Estimated by a model fitted to DFT

W incorporated on the Hf sublattice complexed with a Zr vacancy defect in hafnium zirconate (HfZrO4) (No. 7) (an ordered alloy) was studied in ML-estimated HSE06 hybrid DFT, where its binding energy (neutral pair from neutral constituents, energy released on pairing) equals 4.23 eV.

Sn incorporated on the Ga sublattice complexed with an interstitial Fe atom in β-gallium sesquioxide was studied in ML-HSE06 hybrid DFT, where its binding energy ((Sn_Ga–Fe_i)^• from Sn_Ga^• + Fe_i^×, energy released on pairing) equals 0.01 eV.

Within ML-HSE06 hybrid DFT, F on O's site next to P on O's site in monoclinic HfO2 (P21/c) is found to have a binding energy ((F_O–P_O)^•••••• from F_O^• + P_O^•••••, energy released on pairing) of -0.77 eV.

Within ML-estimated HSE06 hybrid DFT, Ba incorporated on the B sublattice complexed with Be incorporated on the B sublattice in boron nitride (BN) (No. 216) is found to have a binding energy (Fermi energy at mid-gap, energy released on pairing) of -0.46 eV.

Within estimated HSE06 hybrid DFT, Te on Si's site next to interstitial Na in 4H-SiC (P63mc) is found to have a binding energy ((Te_Si–Na_i)′ from Te_Si^× + Na_i^• + 2 e⁻, energy released on pairing) of 0.55 eV.

In incorporated on the Mg sublattice complexed with N incorporated on the O sublattice in rock-salt magnesium monoxide was studied in estimated HSE06 hybrid DFT, where its binding energy (neutral pair from neutral constituents, energy released on pairing) equals 4.65 eV.

Mg incorporated on the Zr sublattice complexed with W incorporated on the Zr sublattice in baddeleyite (zirconium(IV) oxide) was studied in ML-estimated HSE06 hybrid DFT, where its binding energy ((Mg_Zr–W_Zr)^× from Mg_Zr′′ + W_Zr^••, energy released on pairing) equals 1.09 eV.

Within estimated HSE06 hybrid DFT, B incorporated on the La sublattice complexed with Ga incorporated on the La sublattice in rhombohedral perovskite lanthanum aluminium oxide is found to have a binding energy ((B_La–Ga_La)′′′′ from B_La′′ + Ga_La′′, energy released on pairing) of 0.57 eV.

Within estimated HSE06 hybrid DFT, W incorporated on the Al sublattice complexed with an interstitial Co atom in wurtzite aluminium nitride is found to have a binding energy (Fermi energy at the conduction band edge, energy released on pairing) of 1.57 eV.

C on O's site next to a vacancy of O in cubic Sc2O3 (Ia-3) was studied in ML-predicted HSE06 hybrid DFT, where its binding energy ((C_O–v_O)^•••••••• from C_O^•••••• + v_O^••, energy released on pairing) equals -2.66 eV.

Within estimated HSE06 hybrid DFT, Sn incorporated on the Ge sublattice complexed with a Si vacancy defect in zinc-blende SiGe (an ordered alloy) is found to have a binding energy ((Sn_Ge–v_Si)^× from Sn_Ge^× + v_Si^×, energy released on pairing) of 0.78 eV.

Within ML-HSE06 hybrid DFT, Mo incorporated on the Be sublattice complexed with an interstitial H atom in wurtzite beryllium monoxide (No. 186) is found to have a binding energy ((Mo_Be–H_i)′′′ from Mo_Be′′ + H_i′, energy released on pairing) of 0.14 eV.